A fitted model's guesses for possibly hypothetical materials (not calculations)

With ML-r2SCAN+rVV10, we obtain for Ir(111)/FeB-type ZrSi(210) (remark: this method failed a lab check) an ideal work of separation (W_sep) of 4.50 J/m^2.